Estimates, from a fitted model

Columns: ML-estimated mean atomic volume [Å³]; ML-estimated enthalpy of formation [eV/atom]
LiTh₂N₃ 15.35 -1.6
ZnSi₃Th₄ 24.2 -0.74
BaThSn₃ 31.7 -0.67
Ca₂Na₂US₄O₂ 20.4 -2.3
ThPb₂ 29.1 -0.41
Na₂U₂Ti₃O₁₆ 14.16 -2.9
Sr₂CuTe₀.₁₃U₀.₈₇O₆ 13.73 -2.8
USn₂Br₆ [P1̄, No. 2] 32.3 -1.2
U₄H₃BrO₂ 15.71 -1.5
ThTi₀.₀₂Os₁.₉₈ 18.99 -0.28
Eu₃U₂S₇ [R3̄m, No. 166] 24.1 -2.2
K₂U₂FeH₁₂O₁₄ 11.33 -1.7
AlU 21.3 -0.23
U3Ta6Ti3MoO33 14.02 -3.0
Th₂Pt 26.9 -0.9
Rb₆UC₅O₆ 20.6 -1.5
FeC₆UF₂O₃ [P1̄, No. 2] 16.57 -1.2
CsY(UO4)2 16.37 -3.3